Neural-network predictions for real and hypothetical materials:

Q: What does ML-r2SCAN give for Pu₅AgS₄ (plutonium silver sulfide) (C2/m, No. 12)?
A: The 66 component of the elastic stiffness tensor in Voigt notation is 44.5 GPa.

Q: What does ML-r2SCAN+rVV10 give for AgC₃N₂H₆S (P1̄, No. 2)?
A: The 66 component of the elastic stiffness tensor in Voigt notation is 8.0 GPa.

Task: estimate the ML-r2SCAN result for Hf3Zr2Co2 (C2/m).
Answer: 66 component of the elastic stiffness tensor in Voigt notation 49.2 GPa

Task: estimate the ML-r2SCAN result for GaTaO₄ (gallium tantalum oxide) (C2/c, No. 15).
Answer: 66 component of the elastic stiffness tensor in Voigt notation 62.2 GPa

Task: estimate the ML-r2SCAN result for Ca2MnIrN (Pmm2).
Answer: 66 component of the elastic stiffness tensor in Voigt notation 32.7 GPa

Q: What does ML-r2SCAN give for ScSi₄N₈ (C2, No. 5)?
A: The 66 component of the elastic stiffness tensor in Voigt notation is 97.5 GPa.

Q: What does ML-r2SCAN give for Ta2O2Si (C2/m)?
A: The 66 component of the elastic stiffness tensor in Voigt notation is 94.9 GPa.

Task: estimate the ML-r2SCAN+rVV10 result for H3ClF2 (Pmn21).
Answer: 66 component of the elastic stiffness tensor in Voigt notation 6.4 GPa